Rough figures, taken from calculations and perturbed at random

## alpha-Al$_2$O$_3$ in R$\bar{3}$c, rhombohedral, C–Ga defect pair ($\mathrm{C_{O}}$–$\mathrm{Ga_{Al}}$)
approximate HSE06 results
remark: C_O–Ga_Al(+6) may not be converged; C_O–Ga_Al(+4) may not be converged
transition level (6+/4+) above E$_v$: 0.87 eV